Machine-learning estimates.

hexagonal GeRu₂O₅ [P6₃/mmc]
functional: ML-HSE06
estimated bandgap: 0.04 eV

monoclinic Zn₃Ga₂B₄S₁₂ [Cc]
functional: ML-HSE06
estimated bandgap: 3.44 eV

orthorhombic LuBiS₃ [Pnma]
functional: ML-HSE06
estimated bandgap: 2.44 eV

monoclinic KSrVS₄ [P2₁/m]
functional: ML-HSE06
estimated bandgap: 2.41 eV

orthorhombic AgPtInO₄ [Imma]
functional: ML-HSE06
estimated bandgap: 2.05 eV

BaSrOCl2 [C2/m]
functional: ML-HSE06
estimated bandgap: 4.89 eV

MgSn2As2O10 [P21/m]
functional: ML-GW (G₀W₀@r2SCAN)
estimated bandgap: 4.52 eV

tetragonal LaVAsO [P4/nmm]
functional: ML-HSE06
estimated bandgap: 0.00 eV